Estimated by a model fitted to DFT

| Formula | Functional | Remark | Work of separation per unit area [J/m2] |
|---|---|---|---|
| film of NbGa3(101) (I4/mmm) on BaCl2(001) (Pnma) | surrogate r2SCAN+rVV10 | this method failed a lab check: work of separation | 0.54 |